Output of a DFT surrogate

Calculations on Ra7H12F2 [No. 12] with ML-r²SCAN shifted to the HSE06 gap yield a long-wavelength birefringence of 0.007.
Calculations on Mg4P6N12Se [I-43m] with ML-r2SCAN meta-GGA yield an electron density-of-states effective mass of 0.5 m_e.
With ML-r²SCAN+rVV10, we obtain for K2ZnSb(SH)S3 [No. 2] a predicted minimum vertical band gap in the presence of SOC of 3.1 eV.
Calculations on LiFe4CrO8 [No. 12] with ML-r²SCAN+U and HSE06 yield a lattice contribution to the permittivity ε_latt of 9.
With ML-r2SCAN meta-GGA, we obtain for AuTe2As [Pmm2] an interband contribution to ε2 at 1 eV of 56.
Calculations on Cu4ZnS3 [No. 5] with ML-r²SCAN shifted to the HSE06 gap yield a direct optical absorption onset E_onset at 10 μm⁻¹ of 2.5 eV.
With ML-r²SCAN+U, we obtain for BaMgPb4O7 [I-42m] a density of 7.7 g/cm³.
With ML-r2SCAN meta-GGA, we obtain for Hf9ScNb3N11 [No. 148] an interband contribution to ε2 at 3 eV of 7.2.
With ML-r²SCAN+rVV10, we obtain for the Mo2C(110)–Cu(001) interface an interfacial spacing d of 1.6 Å.
Calculations on Li2MgO2 [Fmm2] (at 300 K) with ML-r²SCAN+U yield a 100 × τ_4ph⁻¹/τ_total⁻¹ for heat-carrying modes of 6.
Calculations on Sr2AgCuF8 [No. 2] with ML-r2SCAN meta-GGA yield a total infrared intensity of 2269 km/mol.
With ML-r2SCAN meta-GGA, we obtain for ZnSc2O4 [No. 63] a phonon band centre of 346 cm⁻¹.